Calculated results with some random noise added

- monoclinic HfO2, N on the O site next to a Si atom occupying a Hf site: approximate HSE06 binding energy evaluated at mid-gap 0.64 eV
- β-Ga2O3, F_O-Mg_Ga pair: approximate HSE06 neutral complex dissociation energy 4.33 eV
- 4H-SiC, Si_C-N_i complex: approximate HSE06 (remark: Si_C–N_i can rearrange into a lower defect; N_i can rearrange into a lower defect) binding energy (positive if they attract) (Si_C(0) + N_i(+1) → Si_C–N_i(+1)) 1.55 eV